Surrogate-model predictions

Within estimated r2SCAN+rVV10, the monoclinic Ni3Sn4 (001)/NaCl-type LiI (100) interface (remark: this method failed a lab check: work of separation) is found to have a work of separation per unit area of 0.38 J/m^2.
Within estimated r2SCAN+rVV10, P3121 Se(10-10) on Pbca HfO2(010) is found to have a work of separation per unit area of 0.52 J/m^2.
Within estimated r2SCAN+rVV10, the face-centered cubic Pt (110)/chalcopyrite CuInTe2 (110) interface (remark: this method failed a lab check: work of separation) is found to have a work of separation per unit area of 2.54 J/m^2.
Within estimated r2SCAN+rVV10, the Sc (0001)/graphite-type C (0001) interface (remark: this method failed its lab check) is found to have an interface separation energy of 1.13 J/m^2.
the face-centered cubic Al (110)/rhombohedral Bi4Se3 (0001) interface was studied in estimated r2SCAN+rVV10, where its work of separation per unit area equals 0.62 J/m^2.
Within estimated r2SCAN+rVV10, I4/mmm CaO2(001) on P42/mnm MgSb2O6(100) is found to have a work of separation per unit area of 0.62 J/m^2.
Within estimated r2SCAN+rVV10, the rhombohedral RbHoS2 (10-11)/rhombohedral Bi2Te3 (0001) interface is found to have a work of separation per unit area of 0.22 J/m^2.
Within estimated r2SCAN+rVV10, the wurtz-stannite AgCd2GaS4 (110)/cubic GaN (111)A interface is found to have a work of separation per unit area of 1.4 J/m^2.
Within estimated r2SCAN+rVV10, P6/mmm YB2(11-20) on Fm-3m NbN(100) is found to have a work of separation per unit area of 2.39 J/m^2.
Within estimated r2SCAN+rVV10, P63/mmc ZrNi3(0001) on Pmmn RuB2(100) is found to have a work of separation per unit area of 4.52 J/m^2.
Within estimated r2SCAN+rVV10, the orthorhombic GeSe (100)/rhombohedral KErTe2 (10-14) interface is found to have a work of separation per unit area of 0.44 J/m^2.
Within estimated r2SCAN+rVV10, the NaCl-type TbN (100)/rhombohedral BaSnF6 (01-12) interface is found to have a work of separation per unit area of 0.99 J/m^2.